Surrogate-model predictions

Formula & Symmetry & System & Functional & Result \\
\hline
α-quartz SiO2 & P3221 & F on O's site next to interstitial K & estimated HSE06 & pairing energy for neutral defects (positive if bound) 4.34 eV \\
β-Si$_{3}$N$_{4}$ & - & tantalum–germanium defect pair (Ta$_\text{Si}$–Ge$_\text{Si}$) & ML-predicted HSE06 & pairing energy for (Ge$_\text{Si}$-Ta$_\text{Si}$)$^{+}$ from Ge$_\text{Si}^{0}$ + Ta$_\text{Si}^{+}$ (positive if bound) 0 eV \\
monoclinic ordered Hf$_{0.5}$Zr$_{0.5}$O$_{2}$ & Pc & hydrogen–calcium defect pair (H$_\text{i}$–Ca$_\text{Hf}$), an ordered alloy & ML-predicted HSE06 & pairing energy for (Ca$_\text{Hf}$-H$_\text{i}$)$^{-}$ from Ca$_\text{Hf}^{2-}$ + H$_\text{i}^{+}$ (positive if bound) 0.59 eV \\
2H-MoS2 & P63/mmc & B on Mo's site next to Se on S's site & ML-predicted HSE06 & pairing energy for (B$_\text{Mo}$-Se$_\text{S}$)$^{2-}$ from B$_\text{Mo}^{2-}$ + Se$_\text{S}^{0}$ (positive if bound) 0.15 eV \\